## Sr₂SeO₂F₂ [R3̄m]
ML-r2SCAN+rVV10 shifted to the HSE06 gap results
optical constant n at 589 nm: 1.78

## CaHf₇ZrPb₇O₂₄ [P1̄]
ML-r²SCAN results
Fröhlich α (holes): 2.86

## Ba₂OSe [C2/m]
ML-DD-r2SCANH with spin-orbit coupling results
E_g^dir − E_g (DD-r2SCANH): 0.029 eV

## KCuCrF₆ [P3̄1c]
ML-HSE06 results
estimated lowest direct bandgap: 4.17 eV

## NbRhSn [P6₃/mmc]
ML-r²SCAN results
product of resistivity and mean free path: 11.8 ×10⁻¹⁶ Ω m²

## NbTiO₄ [Cc]
ML-r2SCAN+U results
net spin moment: 0.117 μB per atom

## interface between Rh₂Ge and Si(110), with interfacial Ge
ML-r2SCAN with HSE06 band edges results
remark: this method failed a lab check
E_F − E_v at the interface: 0.52 eV

## K₄CaZn₃F₁₂ [Im3̄]
ML-r2SCAN shifted to the HSE06 gap results
optical constant n at 589 nm: 1.45